Approximate values from a learned model for known or invented materials.

When Ti2Fe4GaAl (P4/mmm) is calculated with ML-DFT (r2SCAN), the plasma frequency ω_p is 2.68 eV. We ran ML-DFT (r2SCAN) on CdTe (001) covered by Cr3Si and found that its γ_int is 2.03 J/m².